Neural-network predictions for possibly hypothetical materials (not simulated directly):

Calculations on a (131)-oriented surface of SeGeSb (Cmcm, orthorhombic) with ML-r²SCAN yield a work function of 4.55 eV.
With ML-r²SCAN, we obtain for a (010)-oriented surface of In₃MnAu₁₂ (Pmm2, orthorhombic) a work function of 4.71 eV.
With ML-r²SCAN, we obtain for the (001) surface of Mg2Ag3Al (Cmmm) a work function of 4.16 eV.
With ML-r²SCAN, we obtain for a (001)-oriented surface of InPdTe₄ (C2/m, monoclinic) a work function of 5.04 eV.
With ML-r²SCAN, we obtain for a (210)-oriented surface of RuRaO₃ (Pm3̄m, cubic) a work function of 3.26 eV.
Calculations on a (011̄2)-oriented surface of SbTiSe₂ (R3̄m, rhombohedral) with ML-r2SCAN+rVV10 yield a work function of 4.73 eV.
Calculations on a (112̄0)-oriented surface of InTlEr₃Ca₃N₂ (R3̄m, rhombohedral) with ML-r2SCAN+rVV10 yield a work function of 2.64 eV.
Calculations on the (40-1) surface of Bi2Si (C2/m) with ML-r²SCAN yield a work function of 4.15 eV.
Calculations on a (311)-oriented surface of Ta₆ScGe (Cmcm, orthorhombic) with ML-r²SCAN yield a work function of 4.01 eV.
With ML-r²SCAN, we obtain for a (001)-oriented surface of VTh₂Y₆ (C2/m, monoclinic) a work function of 3.19 eV.
Calculations on a (010)-oriented surface of Bi₄Ba₃Sb₂ (P1̄, triclinic) with ML-r2SCAN+rVV10 yield a work function of 3.37 eV.
Calculations on a (100)-oriented surface of AlBa₃O₅ (I4/mcm, tetragonal) with ML-r²SCAN yield a work function of 2.93 eV.
Calculations on the (010) surface of Hf6TcPd5 (Cmmm) with ML-GGA-PBEsol yield a work function of 4.13 eV.
With ML-r²SCAN, we obtain for a (112)-oriented surface of KGe₂ (Imma, orthorhombic) a work function of 3.02 eV.
Calculations on a (201)-oriented surface of Nb₄Mn₈Si₃C₈ (Cmmm, orthorhombic) with ML-GGA-PBEsol yield a work function of 4.42 eV.
With ML-r2SCAN+D4, we obtain for a (022̄1)-oriented surface of Au₂Y₁₁S₃ (P3̄m1, trigonal) a work function of 3.13 eV.